Surrogate-model predictions

One C atom in an interstitial position immediately neighbouring the F_i defect in baddeleyite-type HfO2 was studied in ML-predicted HSE06 (remark: shallow levels aren't counted), where its ε(-3/-4) − E_V equals 5.62 eV.